Estimated by a model fitted to DFT

[ML-HSE06] α-quartz SiO2, Ag-on-Si substitution as a nearest neighbour of an extra Cu atom between lattice sites: binding energy with pair and constituents neutral = 7.54 eV
[ML-HSE06] ZnO (P63mc), Ti migration by the interstitial mechanism, wurtzite, charge +4: diffusion barrier = 1.46 eV
[ML-HSE06] HfO2 (Pca21), complex of Na occupying one Hf site and the B_Hf substitutional defect at nearest-neighbour separation (remark: shallow levels aren't counted): 0/-1 level relative to the VBM = 1.1 eV
[ML-HSE06] beta-Ga2O3, interstitial H next to interstitial K: binding energy with pair and constituents neutral = -0.05 eV
[ML-estimated HSE06] tetragonal SrTiO3, Li on Sr's site next to interstitial F: binding energy (Fermi level at the conduction band's bottom) = 0.18 eV
[ML-predicted HSE06] anatase TiO2, interstitial Na atom directly beside substitutional In on the Ti site: fixed-charge binding energy (q = +1) = 0.09 eV
[ML-estimated r2SCAN] GaAs (F-43m), Si_As bound to a nearest-neighbour As vacancy with charge 0, zinc-blende: rate-limiting migration barrier = 2.6 eV
[surrogate r2SCAN] BeO, Pd_i [0], wurtzite: kinetic barrier to long-range diffusion = 0.67 eV
[ML-estimated HSE06] rutile SnO2 (P42/mnm), single N atom replacing O immediately neighbouring Mg occupying one Sn site (remark: shallow levels aren't counted): ε(+3/+2) − E_V = 1.23 eV
[ML-estimated HSE06] wurtzite GaN, Be occupying one Ga site in the first coordination shell of Lu substituting for Ga: charge-conserving binding energy for Be_Ga(-1) + Lu_Ga(0) → Be_Ga–Lu_Ga(-1) = 0.17 eV
[estimated HSE06] SiGe, ordered as zinc blende (the real alloy is random), As_Si-C_i pair: binding energy when E_F lies at the conduction band's bottom = 0.97 eV
[ML-predicted HSE06] alpha-SnO (P4/nmm), Cu in place of one Sn atom next to a V_O vacancy (remark: shallow levels aren't counted): transition level above valence band (+1/0) = 0.5 eV
[ML-HSE06] crystalline InGaZnO4, with Ga and Zn ordered in rows, La on Zn's site next to Li on Zn's site (remark: shallow levels aren't counted): transition level above valence band (+1/0) = 0.32 eV
[ML-HSE06] diamond (C), one C atom in an interstitial position directly beside the Si-on-C substitution: energy lowering upon pairing, Si_C(0) + C_i(0) → Si_C–C_i(0) = 1.21 eV
[ML-predicted HSE06] 2H-WSe2, extra, interstitial Cu atom paired with an extra, interstitial Li atom: binding energy (positive if they attract) (between neutral defects) = 0.19 eV
[surrogate HSE06] 4H-SiC, P on Si's site next to interstitial Mn: binding energy of the pair in charge state +3 = -0.95 eV